ML estimates for possibly hypothetical materials (not first-principles results)

ML-DFT-HSE06 gives Ag3KTe4Zr (P-43m) an estimated band gap of 2.27 eV.
ML-DFT-r2SCAN gives MgNTi3 (Cmcm) a plasma energy in r2SCAN of 2.84 eV.
ML-DFT-r2SCAN gives In5ScTi (P4/mmm) a bulk modulus of 70 GPa.
ML-r2SCAN with HSE06 band edges gives 6H-SiC(0001) covered by Mo3Ga (remark: this method failed a lab check) an electron barrier of 0.85 eV.
ML-r2SCAN+rVV10 predicts that C8H20N4As2S2 (P2_1/c) has an estimated band gap of 3.29 eV.
ML-DFT-HSE06 predicts that Cu2InN2O2P (Pmn2_1) has a formation energy of -0.72 eV per atom.
ML-DFT-r2SCAN predicts that amorphous Al2O3-ZnO-MgO (molar ratio 60:19.2:20.8) (remark: a learned potential made the glass) has a static dielectric constant of 9.0.
ML-DFT-r2SCAN predicts that Ag2In13Sr4Y6Zn6 (Cm) has an estimated band gap of 0.00 eV.
ML-HSE06+D3 gives F8GaSb (P-1) a formation energy of -2.49 eV per atom.
ML-DFT-r2SCAN gives the (110) surface of Ba5Ga2In18Rb2 (P4/mmm) a work function of 3.21 eV.
ML-B3LYP gives Ba7O48Ta16Zn (Cm) an electronic permittivity of 3.75.
ML-DFT-r2SCAN gives BaC2Cu (Amm2) (remark: without LO-TO splitting) a highest zone-center phonon of 1668 cm⁻¹.
ML-HSE06 + spin-orbit coupling gives the junction between HgxCd1−xTe (x = 0.5625) and Hg0.375Cd0.625S0.3125Te0.6875, coherently strained to (110)-oriented CdTe (remark: this method failed a lab check) a hole barrier from the first layer into the second of 0.18 eV.
an ML model of the bands' velocities (r2SCAN, with PBEsol's spin-orbit correction) predicts that Hf2N (P-31m) has a plasma energy in r2SCAN of 3.38 eV.
ML-r2SCAN with HSE06's shift predicts that amorphous Te66Ge23S11 (remark: a learned potential made the glass; this method failed a lab check) has an estimated Tauc gap of 0.66 eV.
an ML model of the study of a defect (r2SCAN, against HSE06's band edges, with one trapped carrier's self-interaction removed) gives the point defect F_{O} in MgO3Ti (R3c) (remark: further charges may be stable) a defect's formation energy in mid-gap, under the growth that favours it of -1.00 eV.
ML-DFT-r2SCAN gives crystalline AlRu on amorphous SiO2 (remark: a learned potential made the glass; this method failed a lab check) an effective work function of 4.29 eV.
ML-r2SCAN+rVV10 with HSE06 band edges predicts that cubic aluminum arsenide (100) with a tungsten(100) (Pm-3n) overlayer (remark: this method failed a lab check) has an electron barrier of 1.09 eV.
ML-r2SCAN+rVV10 gives the (001) surface of Ca2Pd2In (C2/c) a surface energy of 1.13 J/m².
ML-DFT-r2SCAN gives SiO2/HfO2 (amorphous, oxide dipole layer with Ac/Tm = 75/25) (remark: a learned potential made the glass; this method failed a lab check; the HfO2 is largely crystalline) a threshold shift of -0.516 V.
ML-r2SCAN+rVV10 gives AlN3SiSr (P2_1) an estimated band gap of 3.81 eV.
ML-r2SCAN+U+rVV10 predicts that O38Si22V7W (P-1) has an estimated band gap of 1.25 eV.
ML-DD-RSH-CAM predicts that an arsenic-on-lutetium antisite in LuAsO₄ (C2/c, No. 15) (remark: further charges may be stable) has a transition level above valence band (0/-1) of 5.65 eV.
ML-HSE06 + spin-orbit coupling predicts that the junction between AlAs1−xPx (x = 0.3125) and InxAl1−xAs (x = 0.0625), coherently strained to (001)-oriented GaAs0.75Sb0.25 (remark: this method failed a lab check) has an electron barrier from the first layer into the second of 0.22 eV.